C8H15FN6O4Te [P-1, No. 2] | ML-r2SCAN+rVV10 | formation energy -0.38 eV atom⁻¹
Rb2Sc(HAsO3)2Br [C2/c] | ML-r2SCAN meta-GGA | formation energy -1.87 eV atom⁻¹
C15H15N5O3Zn [P-1, No. 2] | ML-r2SCAN+rVV10 | formation energy -0.19 eV atom⁻¹
Ca2WC2 [R-3m] | ML-r2SCAN meta-GGA | formation energy -0.18 eV atom⁻¹
C2Cr2N4NbTa3 [Pm, No. 6] | ML-r2SCAN meta-GGA | formation energy -0.90 eV atom⁻¹
Er3FO10Si3 [P21/c, No. 14] | ML-r2SCAN meta-GGA | formation energy -3.59 eV atom⁻¹
B2Ir5Mg2Zn [Imm2, No. 44] | ML-r2SCAN meta-GGA | formation energy -0.45 eV atom⁻¹
Ga4Ge9N8Ti3 [P-3m1, No. 164] | ML-DFT (PBEsol) | formation energy -0.60 eV atom⁻¹
K2MgS6Zr2 [C2/m, No. 12] | ML-r2SCAN+rVV10 | formation energy -1.80 eV atom⁻¹
AgCaInZn [F-43m, No. 216] | ML-r2SCAN meta-GGA | formation energy -0.28 eV atom⁻¹
Cu2In2La5Sn5 [P-3, No. 147] | ML-r2SCAN meta-GGA | formation energy -0.72 eV atom⁻¹
CsBi24O6Br21 [Cm] | ML-r2SCAN meta-GGA | formation energy -0.77 eV atom⁻¹
Cu7Hf9Rh14Sn [Pmm2, No. 25] | ML-r2SCAN meta-GGA | formation energy -0.72 eV atom⁻¹
BiNi2AlO6 [R3] | ML-r2SCAN+U | formation energy -1.66 eV atom⁻¹
Rb2KInCl6 [Fm-3m] | ML-r2SCAN+rVV10 | formation energy -1.99 eV atom⁻¹
Li2CdGeTe3S [Cm] | ML-HSE06+D3 | formation energy -0.66 eV atom⁻¹
Co26Ge3La3Si14Zr4 [F222, No. 22] | ML-r2SCAN meta-GGA | formation energy -0.52 eV atom⁻¹
AlH2Ru [P4/mmm, No. 123] | ML-DFT (PBEsol) | formation energy -0.22 eV atom⁻¹
GaRh9W2 [P4/mmm, No. 123] | ML-r2SCAN meta-GGA | formation energy -0.32 eV atom⁻¹
B9F6H12O5 [Pnma, No. 62] | ML-r2SCAN+rVV10 | formation energy -1.40 eV atom⁻¹
Ba3CaHf3S16Ti3 [I4/mmm, No. 139] | ML-r2SCAN meta-GGA | formation energy -1.92 eV atom⁻¹
Ir2InB2 [Cmmm] | ML-r2SCAN meta-GGA | formation energy -0.14 eV atom⁻¹
In4Sc4Y5 [I4/m, No. 87] | ML-r2SCAN meta-GGA | formation energy -0.41 eV atom⁻¹
AsCuO4Tl2 [P21, No. 4] | ML-r2SCAN meta-GGA | formation energy -1.06 eV atom⁻¹